# Machine-learning estimates for known or invented materials

crystal  symmetry  system  method  remark  result
1L-WS₂ contacted by VN(100)  -  -  ML-r²SCAN+rVV10  -  unrelaxed W_sep 0.6 J m-2
rhombohedral ordered Ba₀.₅Ca₀.₅Ac₂SbO₆  R3  -  ML-HSE  -  estimated band gap 3.8 eV
GaAs0.8125P0.1875/Al0.125Ga0.875As on GaSb(110)  -  -  ML-HSE06 with spin–orbit coupling  this method failed a lab check  conduction band lineup (Al₀.₁₂₅Ga₀.₈₇₅As measured from GaAs₀.₈₁₂₅P₀.₁₈₇₅) 0.1 eV
orthorhombic Te₂SO₇(110) contacted by cubic Pb(111)  -  -  ML-r²SCAN+rVV10 with HSE06 band edges  this method failed a lab check  ΦBn 2.0 eV
monoclinic Bi₂BrGaSe₄  C2/m  -  ML-r²SCAN+rVV10  -  average LTC at room temperature excluding isotope scattering, from r2SCAN Boltzmann transport calculations 1.0 W/(m·K)
orthorhombic cobalt phosphosulphide  Pmn2₁  F incorporated on the S sublattice (F_S)  ML-r²SCAN with HSE06 band edges  further charges may be stable  (0/+1) CTL above the VBM 0.6 eV
MnTe6O6N2H6S2F6  P-1  -  ML-r²SCAN+U+rVV10  -  shear modulus μ 14 GPa
1L-GaTe contacted by Re(101̄0)  -  -  ML-r²SCAN+rVV10 with HSE06 band edges  this method failed a lab check  ΦBn 0.9 eV